ML-DFT-r2SCAN predicts that YCuMgTe3 (P2_1/m, no. 11) has an E(VB) − E(VB−1) of 0.129 eV.
ML-DFT-r2SCAN gives Os6BeBi2 (P-62m) a real relative permittivity (n² − k²) at 633 nm of 3.4.